## ZrScP glass (atomic ratio Zr:Sc:P = 60:24:16)
ML-DFT (r2SCAN) results
remark: a learned potential made the glass
energy of formation from the elements: -0.40 eV per atom

## amorphous GePTe (atomic ratio Ge:P:Te = 17:24:59)
ML-r2SCAN+rVV10 results
remark: a learned potential made the glass
energy of formation from the elements: 0.13 eV per atom

## amorphous Ti–La–Ge–O (16.1 at.% Ti, 9.8 at.% La, 9.1 at.% Ge and 65 at.% O)
ML-r2SCAN+rVV10 results
remark: a learned potential made the glass
energy of formation from the elements: -3.06 eV per atom

## amorphous Hf3S2
ML-r2SCAN+rVV10 results
remark: a learned potential made the glass
energy of formation from the elements: -1.11 eV per atom

## amorphous Al83Hf13Sn4 oxynitride with 54% N
ML-r2SCAN+rVV10 results
remark: a learned potential made the glass
energy of formation from the elements: -2.16 eV per atom

## amorphous W–Zr–O (15 at.% W, 13.3 at.% Zr and 71.7 at.% O)
ML-r2SCAN+rVV10 results
remark: a learned potential made the glass
energy of formation from the elements: -2.81 eV per atom

## amorphous Al64W20Ni16 oxide
ML-r2SCAN+rVV10 results
remark: a learned potential made the glass
energy of formation from the elements: -2.75 eV per atom

## amorphous Zr–Hf–O–N (24.5 at.% Zr, 10 at.% Hf, 58.3 at.% O and 7.2 at.% N)
ML-r2SCAN+rVV10 results
remark: a learned potential made the glass
energy of formation from the elements: -3.44 eV per atom

## FeSiB glass (atomic ratio Fe:Si:B = 73:18:9)
ML-DFT (r2SCAN) results
remark: a learned potential made the glass
energy of formation from the elements: -0.05 eV per atom

## MoTiZrB glass (atomic ratio Mo:Ti:Zr:B = 55:19:14:12)
ML-DFT (r2SCAN) results
remark: a learned potential made the glass
energy of formation from the elements: 0.07 eV per atom

## amorphous Si–Sr–O–N (33.3 at.% Si, 10.5 at.% Sr, 14.6 at.% O and 41.6 at.% N)
ML-r2SCAN+rVV10 results
remark: a learned potential made the glass
energy of formation from the elements: -1.66 eV per atom

## amorphous Ti–Nb–Te–Ta–O (19.8 at.% Ti, 6.4 at.% Nb, 3.8 at.% Te, 1.9 at.% Ta and 68.1 at.% O)
ML-r2SCAN+rVV10 results
remark: a learned potential made the glass
energy of formation from the elements: -2.93 eV per atom

## amorphous Sn–Ti–Al–Ga–O (26.5 at.% Sn, 3.4 at.% Ti, 2.7 at.% Al, 1.4 at.% Ga and 66 at.% O)
ML-r2SCAN+rVV10 results
remark: a learned potential made the glass
energy of formation from the elements: -2.00 eV per atom

## amorphous C64Si19N5H12 at 2.098 g/cm³
ML-r2SCAN+rVV10 results
remark: a learned potential made the glass
energy of formation from the elements: 0.31 eV per atom

## amorphous Sn–In–Ga–O (20.1 at.% Sn, 9 at.% In, 6.8 at.% Ga and 64 at.% O)
ML-r2SCAN+rVV10 results
remark: a learned potential made the glass
energy of formation from the elements: -1.80 eV per atom

## amorphous Si75Ba25 oxynitride with 65% N
ML-r2SCAN+rVV10 results
remark: a learned potential made the glass
energy of formation from the elements: -1.82 eV per atom